Machine-learning estimates, not calculations

With ML-estimated HSE06, we obtain for a Ca_Al substitution paired with a Na atom occupying an Al site in wurtzite AlN (remark: shallow levels aren't counted) a 0/-1 ionization level above the VBM of 1.29 eV.
Calculations on Be at a Hf site next to W on the Hf site in monoclinic HfO2 with ML-predicted HSE06 (remark: shallow levels aren't counted) yield a position of the -1/-2 level above the VBM of 4.08 eV.
Calculations on a nearest-neighbor pair of interstitial nitrogen and phosphorus on the silicon site in α-quartz SiO2 with estimated HSE06 (remark: shallow levels aren't counted) yield a transition level above valence band (+3/+2) of 0.12 eV.
Calculations on a complex of Si at an Al site and a Zr atom occupying an Al site in θ-Al2O3 with ML-HSE06 (remark: shallow levels aren't counted) yield a ε(-1/-2) − E_V of 6.32 eV.
With ML-estimated HSE06, we obtain for Cl on C's site next to interstitial Co in 3C-SiC [F-43m] (remark: shallow levels aren't counted) a (+2/+1) level measured from the valence band maximum of 1.99 eV.
Calculations on C occupying one Ga site and a single Be atom replacing Ga side by side in β-Ga2O3 with ML-HSE06 (remark: shallow levels aren't counted) yield a +1/0 level, VBM-referenced of 1.23 eV.
Calculations on Al on Zr's site next to interstitial Co in HfZrO4 [Pc] (an ordered alloy) with ML-estimated HSE06 (remark: shallow levels aren't counted) yield a E(+3/+2) − E_VBM of 1.06 eV.